Estimates from a network trained on simulations:

AlBr<sub>4</sub>Cs (Pnma, No. 62) by ML-r2SCAN+rVV10 -> cohesive energy of the solid 3.3 eV atom⁻¹